1. Pt4Ni2P3 [P4_2/mmc]: ML-r2SCAN cohesion energy 5.10 eV per atom
2. CoW5Ta6 [Immm]: ML-r2SCAN cohesion energy 7.73 eV per atom
3. Bi2Y3Te [I4/mmm]: ML-r2SCAN cohesion energy 4.49 eV per atom
4. NbCa2Ba [R-3m]: ML-r2SCAN cohesion energy 2.97 eV per atom
5. GaOF [Pmn21]: ML-r²SCAN+rVV10 cohesion energy 4.71 eV per atom
6. RbAlSi3O8 [P42mc]: ML-r2SCAN cohesion energy 6.22 eV per atom
7. BiGd3O6 [P2_1]: ML-r²SCAN+rVV10 cohesion energy 6.41 eV per atom
8. Al2BeMnHf2 [C2/m]: ML-r2SCAN cohesion energy 4.83 eV per atom